Estimates, from a fitted model

# ML-estimated volume per atom [Å³]; ML-estimated melting point [K]; ML-estimated thermal conductivity [W m⁻¹ K⁻¹]; ML-estimated shear modulus [gigapascals]; ML-estimated volume modulus [gigapascals]
Ba0.15SiAlC2.85H9OCl2 12.9 429 2.07 6.3 11
InLi3P2 17.7 1278 5.4 38.7 46
NH6TiC3OF5 10.2 372 1.41 7.3 13
Sc8C3N 17.1 1988 12.0 52 100
La8Ho2Ge4S6O17 16.5 1860 1.92 50.1 110
Ba4Pr2Cu2O9 16.5 1900 1.95 46.2 90
Cs4Zn7As7 (Cmcm) 26 1234 1.23 21.7 32
FeSnP2O7 12.8 1074 1.93 34.0 56
KSr7Ti3O12F3 14.6 1901 1.74 49.3 100
Nb3Ni5B2 11.6 1765 13.4 112 240
Rh0.3Ti0.7Lu1.63 24 1346 1.42 27.1 67
Cs3V4In3O16 16.9 1418 2.10 28.3 55
Sn2BrF3 21 526 0.96 8.5 18
Rb2MoSO6 17.6 864 1.28 12.5 22
SrB3H5O8 9.0 820 1.88 27.6 51
K3LaMg2LiF11 13.6 1139 2.02 31.5 57
GdBi2S4Br 25 1236 0.64 23.3 44
CsK6FeSe2F6 23 957 1.06 14.6 29
VSeP2O9 (No. 130) 12.3 962 2.69 38.3 36
Li2FeSnSe4 25 1011 2.31 14.1 36
EuSiPb3N4 17.3 1227 2.36 37.8 73
SrCONF 13.4 1057 1.38 26.2 51
K3CoO2 21 1057 1.62 12.4 35
GaSb2F15O5Cl4 (No. 14) 15.7 349 0.89 8.5 15